Machine-learning estimates for materials that may not exist:

At the ML-r²SCAN+rVV10 with HSE06 band edges level, a tetragonal ZnGeAs$_{2}$(110)/orthorhombic ZrO$_{2}$(100) stack shows a valence offset (film less substrate) of 3.77 eV. According to ML-r²SCAN+rVV10 with HSE06 band edges, the rhombohedral trifluoride-structured AlF$_{3}$(10$\bar{1}$0)/V(110) interface has an electron barrier of 3.51 eV. According to ML-r²SCAN, ScSnB (P$\bar{3}$m1) has a plasma frequency of 4.68 eV. According to ML-r²SCAN, Na$_{2}$HgGeTeS$_{3}$ (I$\bar{4}$2m) (remark: without LO-TO splitting) has a highest zone-center phonon of 363 cm⁻¹.